# Surrogate-model predictions for possibly hypothetical materials

| crystal | space group | theory | remark | result |
|---|---|---|---|---|
| Ca<sub>5</sub>Mg<sub>2</sub>Si<sub>5</sub>Ru<sub>12</sub> | P-43m | ML-PBEsol | - | resistivity ρ at 300 K 64 uOhm cm |
| a-Ge<sub>42</sub>P<sub>12</sub>S<sub>46</sub> | - | ML-r2SCAN+rVV10 | a learned potential made the glass | elastic modulus 34.2 GPa |